ML-DFT (r2SCAN) predicts that NbIn2Ga in #123 has a least unscreened plasma energy over polarisations of 3.50 eV.
ML-r2SCAN+rVV10 predicts that V3Al in #63 has a least unscreened plasma energy over polarisations of 1.78 eV.